| Formula | Symmetry | System | Method | Remark | Result |
|---|---|---|---|---|---|
| Ca4MoSe3O16 | C2221, no. 20 | - | ML-hybrid DFT (HSE06) | - | predicted band gap E_g 4.8 eV |
| InGaSb (68.75% In)/InSb heterostructure grown on Zn0.375Cd0.625Te(001) | - | - | ML-HSE06 with spin–orbit coupling | this method failed a lab check | CBM of InSb relative to In0.6875Ga0.3125Sb 0.1 eV |
| P63/mmc RhTe(10-10) on F-43m BeS(100) | - | - | ML-r²SCAN+rVV10 with HSE06 band edges | this method failed a lab check | electron Schottky barrier 2.5 eV |
| Ta2NbO6 | P-31m, no. 162 | - | ML-r²SCAN+rVV10 | - | enthalpy of formation -2.9 eV/atom |
| Li2GaBSe4 | I-4, no. 82 | - | ML-DFT (r2SCAN) | - | κ_L (avg., isotopically pure, 300 K, r2SCAN-BTE) 8 W/m·K |
| LaFe3O6 | Ia-3, no. 206 | La_i diffusion, ion charge: 3, path: the easiest | ML-HSE06 on a learned potential's paths | - | barrier height for migration 1.3 eV |
| Hf2MnB2 | P4/mbm, no. 127 | (301) surface | ML-r²SCAN+rVV10 | - | work function φ 3.9 eV |
| InAs/InAsP (62.5% P) heterostructure grown on Ge(110) | - | - | ML-HSE06 with spin–orbit coupling | this method failed a lab check | VBM of InAs relative to InAs0.375P0.625 0.4 eV |
| SrO2(001) (I4/mmm) with an Au(100) (Fm-3m) overlayer | - | - | ML-r²SCAN+rVV10 with HSE06 band edges | this method failed a lab check | electron Schottky barrier 3.0 eV |
| melt-quenched amorphous Bi2O3-SrO (molar ratio 75.4:24.6) | - | - | ML-r²SCAN with HSE06's shift | a learned potential made the glass; this method failed a lab check | predicted Tauc optical gap 3.0 eV |
| Ni3Cu | P63/mmc | (10-10) surface | ML-r²SCAN+rVV10 | - | work function φ 4.9 eV |
| YBS3O12 | C2/c, no. 15 | N at the O position | ML-r²SCAN with HSE06 band edges | further charges may be stable | (+1/0) defect level above the top of the valence band 1.2 eV |
| Ti6CoTe2 | P-62m, no. 189 | - | ML-DFT (r2SCAN) | - | B_0 128 GPa |
| NbTe6Pt5O6 | Im-3 | - | ML-r²SCAN+rVV10 | - | enthalpy of formation -0.9 eV/atom |
| pentalithium aluminate | Pbca, no. 61 | Ni at the Li position | ML-hybrid DFT (HSE06) | further charges may be stable | (0/-1) defect level above the top of the valence band 5.8 eV |
| Ag(001) in contact with Nb2C(01−12) | - | - | ML-r²SCAN+rVV10 | this method failed a lab check | W_sep 2.5 J/m^2 |